Output of a DFT surrogate for materials that may not exist (not simulated directly).

With ML-DFT (r2SCAN), we obtain for Sr₂Pt₄GeSb₃ [P4̄m2] a Fermi-surface rms average of vF of 6.09 ×10⁵ m/s.

Calculations on Ti₃La₄Ge₂Si₂ [Immm] with ML-DFT (r2SCAN) yield a Fermi-surface rms average of vF of 2.26 ×10⁵ m/s.

Calculations on Rh4Zn3Ge [P4/mmm] with ML-DFT (r2SCAN) yield a Fermi-surface rms average of vF of 7.46 ×10⁵ m/s.

Calculations on FeNiSn₂P₆ [P3̄] with ML-DFT (r2SCAN) yield a Fermi-surface rms average of vF of 3.79 ×10⁵ m/s.

With ML-DFT (r2SCAN), we obtain for SrMgBiAl2 [Imm2] a Fermi-surface rms average of vF of 6.73 ×10⁵ m/s.

Calculations on MgPdBi₂ [Pm] with ML-r2SCAN+rVV10 yield a Fermi-surface rms average of vF of 8.7 ×10⁵ m/s.

With ML-DFT (r2SCAN), we obtain for TaCu₆Sn [P4/mmm] a Fermi-surface rms average of vF of 4.89 ×10⁵ m/s.

Calculations on CaPt₆Al [P4/mmm] with ML-DFT (r2SCAN) yield a Fermi-surface rms average of vF of 4.24 ×10⁵ m/s.

With ML-r2SCAN+rVV10, we obtain for Sr5Be5Sn2Au2O4 [Pm] a Fermi-surface rms average of vF of 5.71 ×10⁵ m/s.

Calculations on Y₅Ti₁₅Pd₄Rh₁₆ [P4/mmm] with ML-DFT (r2SCAN) yield a Fermi-surface rms average of vF of 2.65 ×10⁵ m/s.

Calculations on Y₃ZrSb₅ [P6₃/mcm] with ML-r2SCAN+rVV10 yield a Fermi-surface rms average of vF of 5.86 ×10⁵ m/s.

With ML-DFT (r2SCAN), we obtain for Sc3Cu4Hg2Pb2Se3S9 [Cm] a Fermi-surface rms average of vF of 2.46 ×10⁵ m/s.

Calculations on La₂Au₃Ge [Fmmm] with ML-DFT (r2SCAN) yield a Fermi-surface rms average of vF of 3.71 ×10⁵ m/s.

With ML-DFT (r2SCAN), we obtain for BiZr₄N₂S [P6̄m2] a Fermi-surface rms average of vF of 5.59 ×10⁵ m/s.

Calculations on Ti₃AuGa₂ [P4/mmm] with ML-DFT (r2SCAN) yield a Fermi-surface rms average of vF of 4.31 ×10⁵ m/s.

Calculations on InCu6Ag2Sn2O [P-31m] with ML-DFT (r2SCAN) yield a Fermi-surface rms average of vF of 8.3 ×10⁵ m/s.